Approximate values from a learned model for known or invented materials

RhZn₆Cu (P4/mmm)
functional: ML-hybrid DFT (HSE06)
estimated bandgap: 0.00 eV

La₃SmTi₈O₂₂ (P6₃/m)
functional: ML-hybrid DFT (HSE06)
remark: 4f levels left out
estimated bandgap: 4.58 eV

LiSmB6O10F2 (P2/c)
functional: ML-hybrid DFT (HSE06)
remark: 4f levels left out
estimated bandgap: 7.90 eV

PdS₂ (P3̄m1)
functional: ML-G0W0 with spin-orbit coupling
estimated bandgap: 0.40 eV

CuZrHfSe₄ (Imma)
functional: ML-hybrid DFT (HSE06)
estimated bandgap: 0.00 eV

CsUTaO₆ (Imma)
functional: ML-hybrid DFT (HSE06)
estimated bandgap: 3.64 eV

Cr₂CdSiTe₂S₂ (C2)
functional: ML-hybrid DFT (HSE06)
estimated bandgap: 0.70 eV

RbSb3Se5 (P21/c)
functional: ML-DD-r2SCANH with spin-orbit coupling
estimated bandgap: 1.71 eV

Ag₂GaSe₃ (Cc)
functional: ML-hybrid DFT (HSE06)
estimated bandgap: 0.00 eV

Ca2La4Zr3O15 (P4mm)
functional: ML-DD-r2SCANH with spin-orbit coupling
estimated bandgap: 4.54 eV

MgZn2Te2Se (P-1)
functional: ML-DD-r2SCANH with spin-orbit coupling
estimated bandgap: 2.85 eV

K₂NaCoH₆ (Pnnm)
functional: ML-hybrid DFT (HSE06)
estimated bandgap: 4.26 eV

Ba₂Ca₃Ta₆Ti₃O₂₆ (P1̄)
functional: ML-hybrid DFT (HSE06)
estimated bandgap: 4.13 eV

Al2GeS2 (P-3m1)
functional: ML-DD-RSH-CAM with spin-orbit coupling
estimated bandgap: 1.32 eV

pyrochlore-type In₂Pd₂O₇
functional: ML-DD-r2SCANH with spin-orbit coupling
estimated bandgap: 2.79 eV

Ca₂BeZn₃P₄ (R3m)
functional: ML-hybrid DFT (HSE06)
estimated bandgap: 1.20 eV

AgBe₂TlTe₄ (I4̄2m)
functional: ML-HSE06+D3
estimated bandgap: 0.87 eV

Y₆MgCo₂Te₁₁ (Fm3̄m)
functional: ML-hybrid DFT (HSE06)
estimated bandgap: 0.70 eV

MnC4N4H20Au2 (C2/c)
functional: ML-hybrid DFT (HSE06)
estimated bandgap: 2.75 eV

α-RuI₃ (R3̄)
functional: ML-hybrid DFT (HSE06)
estimated bandgap: 0.97 eV

B11H13N3O3 (P21)
functional: ML-hybrid DFT (HSE06)
estimated bandgap: 4.64 eV

BaLaMnO₄ (Cmcm)
functional: ML-hybrid DFT (HSE06)
estimated bandgap: 0.00 eV

BiCoO(AsO4) (P-1)
functional: ML-hybrid DFT (HSE06)
estimated bandgap: 4.05 eV

NiZr₁₂Sn₃O₃₂ (P1)
functional: ML-hybrid DFT (HSE06)
estimated bandgap: 2.26 eV